ML-r2SCAN+U and HSE06 gives Cs3ScO4 (space group Fmm2) a largest thickness coupling k2 of 2.30 %.
ML-r2SCAN+rVV10 and r2SCAN predicts that SeC (space group C2) has a largest thickness coupling k2 of 6.62 %.
ML-r2SCAN+rVV10 and r2SCAN predicts that Sr2BeSbAs (space group Cmc21) has a largest thickness coupling k2 of 1.24 %.
ML-r2SCAN+U and HSE06 gives Cr4Ti5SiO18 (space group P-4m2) a largest thickness coupling k2 of 0.70 %.
ML-r2SCAN+rVV10 and r2SCAN predicts that Sb2S5 (space group Fdd2) has a largest thickness coupling k2 of 7.05 %.
ML-r2SCAN+rVV10 and r2SCAN predicts that BS3 (space group P-421m) has a largest thickness coupling k2 of 0.07 %.
ML-r2SCAN predicts that AlAs3O9 (space group Cc) has a largest thickness coupling k2 of 0.87 %.
ML-r2SCAN predicts that RbSnClO6 (space group P6322) has a largest thickness coupling k2 of 0.06 %.
ML-r2SCAN+U and HSE06 predicts that Mn3TeO8 (space group P1) has a largest thickness coupling k2 of 1.09 %.
ML-r2SCAN+rVV10 and r2SCAN predicts that Ba4SbPO (space group I4mm) has a largest thickness coupling k2 of 0.96 %.
ML-r2SCAN gives Be6Zn3Si3As3P7 (space group I212121) a largest thickness coupling k2 of 0.15 %.
ML-r2SCAN and HSE06 gives La3MnGaS7 (space group P63) a largest thickness coupling k2 of 19.62 %.